Estimates from a network trained on simulations.

When Y₂₂In₃Si₂₁B (C2/m) is calculated with ML-DFT-r2SCAN, the abs. cross section per particle volume (small sphere in water, 400–700 nm) is 14.4 μm²/μm³.
When InGa₂Sb₃Mo₃ (P-62m) is calculated with ML-DFT-r2SCAN, the abs. cross section per particle volume (small sphere in water, 400–700 nm) is 7.66 μm²/μm³.
When ZrSc₃Co₆Rh₃ (Pmmm) is calculated with ML-DFT-r2SCAN, the abs. cross section per particle volume (small sphere in water, 400–700 nm) is 11.7 μm²/μm³.
We ran ML-DFT-r2SCAN on SrPtSb (P2₁3) and found that its abs. cross section per particle volume (small sphere in water, 400–700 nm) is 17.9 μm²/μm³.
We ran ML-DFT-r2SCAN on La₂Zn₇Al (P-4m2) and found that its abs. cross section per particle volume (small sphere in water, 400–700 nm) is 18.2 μm²/μm³.
We ran ML-DFT-r2SCAN on Zr₂MgAl (I4/mmm) and found that its abs. cross section per particle volume (small sphere in water, 400–700 nm) is 14.8 μm²/μm³.
We ran ML-DFT-r2SCAN on Rh2TaGa (I4/mmm) and found that its abs. cross section per particle volume (small sphere in water, 400–700 nm) is 8.01 μm²/μm³.
When Y9Si4B12Pt3 (C2/m) is calculated with ML-DFT-r2SCAN, the abs. cross section per particle volume (small sphere in water, 400–700 nm) is 14.1 μm²/μm³.
When Ca₈Pd₂Pb (C2/m) is calculated with ML-DFT-r2SCAN, the abs. cross section per particle volume (small sphere in water, 400–700 nm) is 36.5 μm²/μm³.
We ran ML-DFT-r2SCAN on Sc₁₅Ga₂N₄ (Fm-3m) and found that its abs. cross section per particle volume (small sphere in water, 400–700 nm) is 19.8 μm²/μm³.
When Na₃Sr₂YbSb₃ (Amm2) is calculated with ML-r2SCAN+rVV10, the abs. cross section per particle volume (small sphere in water, 400–700 nm) is 5.01 μm²/μm³.
We ran ML-DFT-r2SCAN on MnCuAu₅ (P4/mmm) and found that its abs. cross section per particle volume (small sphere in water, 400–700 nm) is 23.8 μm²/μm³.
When YPd₂ScSi (P4/mmm) is calculated with ML-DFT-r2SCAN, the abs. cross section per particle volume (small sphere in water, 400–700 nm) is 19.3 μm²/μm³.
We ran ML-DFT-r2SCAN on FeNiAl (Pnma) and found that its abs. cross section per particle volume (small sphere in water, 400–700 nm) is 17.2 μm²/μm³.
When Hf2Zn (Cmcm) is calculated with ML-DFT-r2SCAN, the abs. cross section per particle volume (small sphere in water, 400–700 nm) is 12.7 μm²/μm³.
We ran ML-DFT-r2SCAN on Zn₄Pt₃ (Immm) and found that its abs. cross section per particle volume (small sphere in water, 400–700 nm) is 19.9 μm²/μm³.
When HfTeSe (P3m1) is calculated with ML-r2SCAN+rVV10, the abs. cross section per particle volume (small sphere in water, 400–700 nm) is 19.4 μm²/μm³.
We ran ML-DFT-r2SCAN on Ti4AlRh2P (P-6m2) and found that its abs. cross section per particle volume (small sphere in water, 400–700 nm) is 12.5 μm²/μm³.
When Ni2Al2AsP (P4mm) is calculated with ML-DFT-r2SCAN, the abs. cross section per particle volume (small sphere in water, 400–700 nm) is 10.5 μm²/μm³.
When Mg₁₄AlSb (Amm2) is calculated with ML-DFT-r2SCAN, the abs. cross section per particle volume (small sphere in water, 400–700 nm) is 6.00 μm²/μm³.
We ran ML-DFT-r2SCAN on Ta₂Ni₃Pt (P6₃/mmc) and found that its abs. cross section per particle volume (small sphere in water, 400–700 nm) is 11.5 μm²/μm³.
When Pd₇InAs₂ (I4/mmm) is calculated with ML-DFT-r2SCAN, the abs. cross section per particle volume (small sphere in water, 400–700 nm) is 20.1 μm²/μm³.
When NbPt6Au5 (Cmmm) is calculated with ML-DFT-r2SCAN, the abs. cross section per particle volume (small sphere in water, 400–700 nm) is 11.5 μm²/μm³.
When Dy3Ir8B6 (Fmmm) is calculated with ML-DFT-r2SCAN, the abs. cross section per particle volume (small sphere in water, 400–700 nm) is 12.7 μm²/μm³.